{"formula": "SrSn0.25Ti0.75O3/SrTiO3 on K0.5Ag0.5NbO3(001)", "xc": "an ML model of a dielectric-dependent hybrid with spin–orbit coupling", "remark": "this method failed a lab check", "electron barrier from the first layer into the second [eV]": 0.0}
{"formula": "Sn (100) in contact with MgCO3 (10−14)", "xc": "ML-r2SCAN+rVV10 with HSE06 band edges", "electron barrier [eV]": 2.7}